ML-r2SCAN meta-GGA predicts that Cl1 K1 O6 Sr1 V2 (Immm) has a static k value of 13.
ML-r2SCAN meta-GGA predicts that calcium lutetium oxide (CaLu$_{2}$O$_{4}$) (Cmcm) has a static k value of 20.
ML-r2SCAN0 gives rubidium hexafluoroplatinate(IV) (P$\bar{3}$m1) a static k value of 5.2.
ML-r2SCAN and r2SCAN+rVV10 gives Hf2ZrSe6 (P-31m) a static k value of 37.
ML-r2SCAN+U and HSE06 gives Co1 F6 Ge1 (R$\bar{3}$) a static k value of 5.0.
ML-HSE06 hybrid DFT predicts that Fe2 Ge1 O5 (C2/c) has a static k value of 17.
ML-r2SCANh predicts that Ba2 Mg1 O6 Po1 (C2/m) has a static k value of 18.
ML-r2SCAN+U and HSE06 gives Ge3 Mg2 O8 (P6$_{3}$mc) a static k value of 9.